| formula | symmetry | theory | Curie Weiss temperature [K] |
|---|---|---|---|
| Ag₂Mn₃O₈ | C2/m | ML-DFT-r2SCAN | 150 |
| BaSb₂MnO₆ | R3 | ML-r2SCAN+U | -19 |